ML estimates for materials that may not exist:

compound	symmetry	theory	result
KMn2AsO4	P-421c	ML-r2SCAN meta-GGA	ε_inf 3.51
ordered Ba0.8Sr0.2SnO3	#123	ML-HSE06 hybrid DFT	ε_inf 4.02
ZrOsIrAl	F-43m	ML-r2SCAN meta-GGA	r2SCAN electronic dielectric constant 31.3
Mg30CdBeO32	#123	ML-HSE06 hybrid DFT	ε_inf 3.00